Values estimated by a neural network.

According to ML-DFT-r2SCAN, the (001) RaScS₂F surface (No. 129) (from the bulk band edges) has an ionization energy of 4.64 eV.
According to ML-DFT-r2SCAN, BaMg₂Sn (No. 129) has an elastic shear modulus of 22.1 GPa.
According to an ML model of a dielectric-dependent hybrid+SOC, the junction between Ba₀.₅Sr₀.₅HfO₃ and BaSnO₃, strained to Ba₀.₅Sr₀.₅Zr₀.₇₅Sn₀.₂₅O₃ (001) (remark: this method failed a lab check) has a band offset VBM(first layer) − VBM(second layer) of 0.03 eV.
According to ML-r²SCAN+rVV10, the (130) surface of Ti3Ge2 (Cmcm) has a surface formation energy of 2.01 J/m2.